Please note that all values here are machine-learned estimates of the indicated method's results, not actual calculations or measurements. Some random noise has been added.

Density functional theory with ML-estimated r2SCAN puts the relaxed work of separation for a film of Pb(001) on Ta-terminated aluminium diboride-type TaB$_{2}$(0001) with a sheet density of 9.1e14 Mn atoms per cm² at the interface (remark: not checked against measurements) at 2.3 J m-2.
The ML-estimated HSE06 value of the complex binding energy for neutral defects (energy released on pairing) for a defect pair of a substitutional vanadium impurity at the Ge site and a substitutional Na impurity at the Si site in zinc-blende SiGe (an ordered alloy) is about 2.88 eV.
Q: What is the ML-estimated r2SCAN segregation energy for interstitial F at the Ge(110) face beneath a layer of Ni$_{3}$Si (remark: an idealized interface)? A: -0.9 eV.
The ML-estimated r²SCAN+rVV10 number for the impurity-modified work of separation of the Ni(111)/monoclinic tungsten trioxide-type WO$_{3}$(010) boundary decorated with F impurities at 4.5e14 cm⁻² (remark: this method failed a lab check: a work of adhesion's change between two substrates) is 1.0 J m-2.
For the total binding energy (neutral cluster relative to all its separate neutral parts, positive if bound) for a vacancy with two Ga and one Sn on neighbouring lattice sites in diamond cubic Si (Fd-3m), the ML-estimated HSE06 value is 3.9 eV.
In the ML-estimated HSE06 description of a vacant site bordered by one Se and three Ge in substitutional positions in Si, the total association energy (energy released when the vacancy and all dopants come together, all species neutral) is about 4.2 eV.
The ML-estimated r²SCAN+rVV10 number for the relaxed work of separation of K(110) on Co2Si-type Ni$_{2}$Si(100) with 10.1 atoms of B per square nanometre trapped beneath the film (remark: this method has passed no lab check, and failed one on pairs that react) is about 1.3 J m-2.
Estimated binding energy Eb (neutral defects, isolated defects minus complex) for a fluorine–strontium defect pair (F_Ge–Sr_Si) in zinc-blende Si₀.₅Ge₀.₅ (modeled as an ordered alloy) (ML-estimated HSE06): 3.93 eV.
With ML-estimated HSE06, the E_b for neutral defects (energy cost of separating the pair) for O(Si)-Nb(Si) in silicon is 2.3 eV.
ML-estimated r2SCAN | the NbAu$_{2}$/Si(111) heterointerface hosting the Ru interstitial (remark: an idealized interface) | energy of segregation (dopant at the optimal interface site minus dopant in the semiconductor) | about -1.3 eV
For reference, the ML-estimated r2SCAN relaxed separation work for NiAl(110) in contact with B-terminated aluminium diboride-type ZrB$_{2}$(0001) across an interface containing 1.2e15 atoms/cm² of O (remark: not checked against measurements) is 0.8 J m-2.
For interstitial Nb placed at the In-on-Si(111) interface (remark: an idealized interface), we find the ML-estimated r2SCAN interfacial segregation energy to be -0.8 eV.
Entry for Nb(110) deposited over 6.0 atoms of O per square nanometre on anti-CdI2-type Ta$_{2}$C(0001) (remark: this method has passed no lab check, and failed one on pairs that react): ML-estimated r²SCAN+rVV10 relaxed separation work = 3.6 J m-2.
Going by ML-estimated HSE06, the binding energy for neutral pair from neutral constituents (positive if bound) for a vacancy of Si next to Au on Si's site in zinc-blende SiGe (F-43m, an ordered alloy) should be about 1.32 eV.
Within ML-estimated r2SCAN, the segregation energy for an extra W atom between lattice sites where NbSn$_{2}$ (relaxed from COD 1528219) meets SiGe(110) (remark: an idealized interface) comes to about -2.0 eV.
What does ML-estimated r2SCAN give for the separation energy per unit area (after relaxation, impurity kept on the side that minimizes the energy) of Au(111) bonded to fluorite-type SrF$_{2}$(111) with B at a dose of 3.0e14 cm^-2 in between (remark: not checked against measurements)? 0.3 J m-2.
For the binding energy of the complex for neutral defects (> 0 is attractive) for Ta on Ge's site next to interstitial Mo in alpha-quartz GeO2 (P3121), the ML-estimated HSE06 value is about -0.3 eV.
